Machine-learning estimates, not calculations

* Mo$_3$Ge(100) [Pm$\bar{3}$n] on protactinium(110) [I4/mmm]: ML-predicted r2SCAN+rVV10 work of separation 4.3 J/m²
* RuAl$_2$(101) [Fddd] on ZnPtF$_6$(01$\bar{1}$2) [R$\bar{3}$]: ML-predicted r2SCAN+rVV10 work of separation 1.9 J/m²
* indium phosphide (111)B [F$\bar{4}$3m] on cadmium sulfide (0001)B [P6$_3$mc]: ML-predicted r2SCAN+rVV10 work of separation 1.1 J/m²
* Nb$_4$O$_5$(201) [P4$_2$/nmc] on hafnium ditelluride (0001) [P$\bar{3}$m1]: ML-predicted r2SCAN+rVV10 work of separation 0.7 J/m²
* Li$_2$PdO$_2$(011) [Immm] on SrCaGe(100) [Pnma]: ML-predicted r2SCAN+rVV10 work of separation 1.1 J/m²
* Fddd Sc2S3(001) on P42/mnm GeO2(100): ML-predicted r2SCAN+rVV10 work of separation 0.5 J/m²
* InGaSb$_2$(001) [P$\bar{4}$m2] [zincblende (100)] on indium antimonide (100) [F$\bar{4}$3m]: ML-predicted r2SCAN+rVV10 work of separation 1.6 J/m²
* germanium monosulfide (100) [Pnma] on SnF$_3$(100) [Fm$\bar{3}$m]: ML-predicted r2SCAN+rVV10 work of separation 0.2 J/m²
* Ti$_6$O(10$\bar{1}$0) [P$\bar{3}$1c] on BiGaO$_3$(100) [Pcca]: ML-predicted r2SCAN+rVV10 (remark: this method failed a lab check: work of separation) work of separation 4.4 J/m²
* Fm-3m NaBr(100) on Pnma ThS2(100): ML-predicted r2SCAN+rVV10 work of separation 0.3 J/m²
* tin telluride (100) [Fm$\bar{3}$m] on cadmium diphosphide (010) [Pna2$_1$]: ML-predicted r2SCAN+rVV10 work of separation 0.5 J/m²
* PtCoO$_2$(0001) [R$\bar{3}$m] on HoRh(110) [Pm$\bar{3}$m]: ML-predicted r2SCAN+rVV10 work of separation 5.2 J/m²
* lithium aluminate (100)–rhenium(0001) interface: ML-predicted r2SCAN+rVV10 (remark: this method failed a lab check: a work of adhesion's change between two substrates) work of separation 0.7 J/m²
* Mo$_3$Te$_4$(11$\bar{2}$0) [R$\bar{3}$] on molybdenum diphosphide (111) [Cmc2$_1$]: ML-predicted r2SCAN+rVV10 work of separation 0.9 J/m²
* lithium chloride (110)–lead(001) interface: ML-predicted r2SCAN+rVV10 (remark: this method failed a lab check: a work of adhesion's change between two substrates) work of separation 0.3 J/m²
* FeNi(101) [P4/mmm] on manganese arsenide (10$\bar{1}$1) [P6$_3$/mmc]: ML-predicted r2SCAN+rVV10 work of separation 2.7 J/m²